# Predictions of a model fitted to DFT for materials that may not exist (not calculations)

With ML-DFT (r2SCAN), we obtain for monoclinic BaNiCrS₃ [P2₁/m, no. 11] a magnetisation of 0.178 T.
With ML-DFT (r2SCAN), we obtain for monoclinic Mn₈Nb₈Co₇Ni₈Ge [C2/m, no. 12] a bulk over shear modulus of 2.07.